Learned estimates of DFT results (not first-principles results)

We ran ML-r²SCAN+rVV10 on Co(0001) deposited on zinc blende-structured SiC(110) (remark: this method failed a lab check) and found that its work of separation is 3.5 J/m².

When Re(0001) deposited on Ca-terminated CaZrO3(010) is calculated with ML-r²SCAN+rVV10 (remark: this method failed a lab check), the work of separation is 1.3 J/m².

We ran ML-r²SCAN+rVV10 on Na(110) deposited on LaPO4(001) (remark: this method failed a lab check) and found that its work of separation is 0.5 J/m².

When Ta(110) deposited on layered boron nitride-structured BN(0001) is calculated with ML-r²SCAN+rVV10 (remark: this method failed a lab check), the work of separation is 0.4 J/m².

When Ta(110) deposited on MgTiO3(0001) is calculated with ML-r²SCAN+rVV10 (remark: this method failed a lab check), the work of separation is 2.0 J/m².

When Al3Sc(111) deposited on MgCO3(10−14) is calculated with ML-r²SCAN+rVV10 (remark: this method failed a lab check), the work of separation is 0.5 J/m².

We ran ML-r²SCAN+rVV10 on TiN(001) deposited on K-terminated KMgF3(001) (remark: this method failed a lab check) and found that its work of separation is 0.3 J/m².

When Pt3Sn(111) on ZrO2-ended BaZrO3(001) (cubic perovskite structure) is calculated with ML-r²SCAN+rVV10 (remark: this method failed a lab check), the work of separation is 1.2 J/m².

We ran ML-r²SCAN+rVV10 on Ru(0001) deposited on NaF(001) (remark: this method failed a lab check) and found that its work of separation is 0.4 J/m².

When Ir(111) deposited on GaN(10−10) is calculated with ML-r²SCAN+rVV10 (remark: this method failed a lab check), the work of separation is 2.4 J/m².

We ran ML-r²SCAN+rVV10 on Pb(111) deposited on TiSi(210) (remark: this method failed a lab check) and found that its work of separation is 1.2 J/m².

We ran ML-r²SCAN+rVV10 on TiN(001) deposited on Pt-terminated PtCoO2(0001) (remark: this method failed a lab check) and found that its work of separation is 4.1 J/m².

We ran ML-r²SCAN+rVV10 on Os(0001) deposited on KMgF3(110) (remark: this method failed a lab check) and found that its work of separation is 0.6 J/m².

When Sn(100) deposited on LaOBr(001) is calculated with ML-r²SCAN+rVV10 (remark: this method failed a lab check), the work of separation is 0.3 J/m².

We ran ML-r²SCAN+rVV10 on Mo(110) deposited on V-terminated V2AlC(0001) (remark: this method failed a lab check) and found that its work of separation is 5.7 J/m².

When W(110) deposited on Pd-terminated PdCoO2(0001) is calculated with ML-r²SCAN+rVV10 (remark: this method failed a lab check), the work of separation is 5.9 J/m².

When Sr(111) deposited on AlN(11−20) is calculated with ML-r²SCAN+rVV10 (remark: this method failed a lab check), the work of separation is 1.2 J/m².

We ran ML-r²SCAN+rVV10 on Pt3Sn(111) deposited on Ta3N5(011) (remark: this method failed a lab check) and found that its work of separation is 1.5 J/m².

We ran ML-r²SCAN+rVV10 on Co(0001) on SrMoO4(001) (scheelite structure) (remark: this method failed a lab check) and found that its work of separation is 0.8 J/m².

When CuZn(110) deposited on MgAl2O4(001) is calculated with ML-r²SCAN+rVV10 (remark: this method failed a lab check), the work of separation is 0.6 J/m².

When NiAl(110) deposited on Y2Si2O7(111) is calculated with ML-r²SCAN+rVV10 (remark: this method failed a lab check), the work of separation is 0.9 J/m².

We ran ML-r²SCAN+rVV10 on RuAl(110) deposited on NiSi(011) (remark: this method failed a lab check) and found that its work of separation is 3.6 J/m².

When Y(0001) deposited on NaTaO3(010) is calculated with ML-r²SCAN+rVV10 (remark: this method failed a lab check), the work of separation is 1.5 J/m².

We ran ML-r²SCAN+rVV10 on Re(0001) on B-ended HfB2(0001) (aluminium diboride structure) (remark: this method failed a lab check) and found that its work of separation is 5.6 J/m².

We ran ML-r²SCAN+rVV10 on Cr(110) deposited on HfGeO4(001) (remark: this method failed a lab check) and found that its work of separation is 2.3 J/m².

We ran ML-r²SCAN+rVV10 on Sb(0001) on Ni2B(101) (CuAl2 structure) (remark: this method failed a lab check) and found that its work of separation is 2.0 J/m².

When AgMg(110) on ZnO(10−10) (wurtzite structure) is calculated with ML-r²SCAN+rVV10 (remark: this method failed a lab check), the work of separation is 1.6 J/m².

We ran ML-r²SCAN+rVV10 on Cu3Au(111) deposited on Nb2C(0001) (remark: this method failed a lab check) and found that its work of separation is 4.1 J/m².

We ran ML-r²SCAN+rVV10 on Pb(001) on YPO4(100) (zircon structure) (remark: this method failed a lab check) and found that its work of separation is 0.4 J/m².

When Sr(111) deposited on YOF(0001) is calculated with ML-r²SCAN+rVV10 (remark: this method failed a lab check), the work of separation is 0.4 J/m².

When TiN(001) deposited on BaWO4(001) is calculated with ML-r²SCAN+rVV10 (remark: this method failed a lab check), the work of separation is 0.7 J/m².

When Ru(0001) deposited on rutile-structured TiO2(101) is calculated with ML-r²SCAN+rVV10 (remark: this method failed a lab check), the work of separation is 1.8 J/m².